- thallium copper fluoride (Tl2CuF4) [I4/mmm], Sn-for-Tl substitution (SnTl): ML-HSE06 hybrid DFT (remark: further charges may be stable) (+/0) thermodynamic transition level above the valence band edge 2.50 eV
- silver gold iridium sulfide (Ag15Au2Ir15S32) [C2/m], In-for-Ag substitution (InAg): ML-r²SCAN+rVV10 with HSE06 band edges (remark: further charges may be stable) (+/0) thermodynamic transition level above the valence band edge 0.81 eV
- iron arsenide (FeAs4) [C2221], S-for-As substitution (SAs): ML-r²SCAN with HSE06 band edges (remark: further charges may be stable) (+/0) thermodynamic transition level above the valence band edge 1.31 eV
- neodymium scandium selenide (NdSc3Se6) [P21/m], Se vacancy defect (VSe): ML-DD-RSH-CAM (remark: further charges may be stable; 4f levels left out) (+/0) thermodynamic transition level above the valence band edge 1.23 eV
- yttrium tantalum oxide (YTaO4) [C2/c], W-for-Ta substitution (WTa): ML-HSE06 hybrid DFT (remark: further charges may be stable) (+/0) thermodynamic transition level above the valence band edge 3.81 eV
- cesium erbium cadmium telluride (CsErCdTe3) [Cmcm], In-for-Cd substitution (InCd): ML-HSE06 hybrid DFT (remark: further charges may be stable; 4f levels left out) (+/0) thermodynamic transition level above the valence band edge 1.45 eV
- K2ZrSi3O9 [P63/m], Sr on K's site: ML-r²SCAN with HSE06 band edges (remark: further charges may be stable) (+/0) thermodynamic transition level above the valence band edge 5.59 eV
- hafnium oxide (HfO2) [P21/c], Co-for-Hf substitution (CoHf): ML-PBE0 (remark: further charges may be stable) (+/0) thermodynamic transition level above the valence band edge 0.57 eV
- Ba2GeTe2S2 [P21/m], Te vacancy defect (VTe): ML-HSE06 hybrid DFT (remark: further charges may be stable) (+/0) thermodynamic transition level above the valence band edge 0.20 eV
- ZnIn2HfN4 [I-42m], Hf on In's site: ML-HSE06 hybrid DFT (remark: further charges may be stable) (+/0) thermodynamic transition level above the valence band edge 1.88 eV
- bismuth indium selenide (BiInSe3) [R3m], H in an interstitial position (H_i): ML-HSE06 hybrid DFT (remark: further charges may be stable) (+/0) thermodynamic transition level above the valence band edge 1.22 eV
- KTlO2 [R-3m], Cl on O's site: ML-r²SCAN with HSE06 band edges (remark: further charges may be stable) (+/0) thermodynamic transition level above the valence band edge 2.07 eV
- calcium oxide (CaO) [Fm-3m], Li in an interstitial position (Li_i): ML-HSE06 hybrid DFT (remark: further charges may be stable) (+/0) thermodynamic transition level above the valence band edge 5.30 eV
- Be4Te3Se [P-4m2], Cr on Be's site: ML-HSE06 hybrid DFT (remark: further charges may be stable) (+/0) thermodynamic transition level above the valence band edge 0.13 eV
- In2ThO4 [P4/mmm], O vacancy: ML-HSE06 hybrid DFT (remark: further charges may be stable) (+/0) thermodynamic transition level above the valence band edge 1.51 eV
- ordered ZnSe0.75S0.25 [R3m], S-on-Zn antisite (SZn): ML-DD-RSH-CAM (remark: further charges may be stable) (+/0) thermodynamic transition level above the valence band edge 0.65 eV
- magnesium molybdenum oxide (MgMoO4) [C2/m], Pt-for-Mg substitution (PtMg): ML-HSE06 hybrid DFT (remark: further charges may be stable) (+/0) thermodynamic transition level above the valence band edge 2.96 eV
- Pd3P2S8 [P-3m1], As-for-S substitution (AsS): ML-r²SCAN+rVV10 with HSE06 band edges (remark: further charges may be stable) (+/0) thermodynamic transition level above the valence band edge 0.61 eV
- ordered Sc0.125Ga0.875N [Cm], Mg-for-Sc substitution (MgSc): ML-HSE06 hybrid DFT (remark: further charges may be stable) (+/0) thermodynamic transition level above the valence band edge 0.01 eV
- lithium barium rhenium nitride (LiBa2ReN4) [P21/m], Mg-for-Li substitution (MgLi): ML-r²SCAN with HSE06 band edges (remark: further charges may be stable) (+/0) thermodynamic transition level above the valence band edge 2.77 eV
- ordered Cd0.5Zn0.5Se [P-4m2], Si-for-Zn substitution (SiZn): ML-HSE06 hybrid DFT (remark: further charges may be stable) (+/0) thermodynamic transition level above the valence band edge 1.64 eV
- perovskite ScRhO3, Mn-for-Rh substitution (MnRh): ML-r²SCAN with HSE06 band edges (remark: further charges may be stable) (+/0) thermodynamic transition level above the valence band edge 1.18 eV
- strontium beryllium nitride (SrBe2N2) [I4/mcm], Sm-for-Sr substitution (SmSr): ML-r²SCAN with HSE06 band edges (remark: further charges may be stable; 4f levels left out) (+/0) thermodynamic transition level above the valence band edge 2.90 eV
- rubidium silver sulfide (RbAg3S2) [C2/m], Sr-for-Rb substitution (SrRb): ML-r²SCAN with HSE06 band edges (remark: further charges may be stable) (+/0) thermodynamic transition level above the valence band edge 1.10 eV
- TiO2 [Fm-3m], Ti vacancy: ML-r²SCAN with HSE06 band edges (remark: further charges may be stable) (+/0) thermodynamic transition level above the valence band edge 1.01 eV
- magnesium gallium sulfide (MgGa2S4) [R3c], Ga interstitial (Ga_i): ML-HSE06 hybrid DFT (remark: further charges may be stable) (+/0) thermodynamic transition level above the valence band edge 2.34 eV
- ordered BeGeAs1.5P0.5 [C2], Ge vacancy defect (VGe): ML-HSE06 hybrid DFT (remark: further charges may be stable) (+/0) thermodynamic transition level above the valence band edge 0.14 eV
- KFeO2 [Pna21], Fe vacancy: ML-r²SCAN with HSE06 band edges (remark: further charges may be stable) (+/0) thermodynamic transition level above the valence band edge 1.42 eV
- AgIn3P2Se2 [P-4m2], F-for-Se substitution (FSe): ML-HSE06 hybrid DFT (remark: further charges may be stable) (+/0) thermodynamic transition level above the valence band edge 0.92 eV
- AlF3 [Cmcm], interstitial Li: ML-r²SCAN with HSE06 band edges (remark: further charges may be stable) (+/0) thermodynamic transition level above the valence band edge 8.69 eV
- Ge2InBSe4 [I-4], Se-on-In antisite (SeIn): ML-r²SCAN with HSE06 band edges (remark: further charges may be stable) (+/0) thermodynamic transition level above the valence band edge 0.19 eV
- sodium copper molybdenum oxide (NaCuMoO4) [Cm], Cu interstitial (Cu_i): ML-DD-RSH-CAM (remark: further charges may be stable) (+/0) thermodynamic transition level above the valence band edge 3.01 eV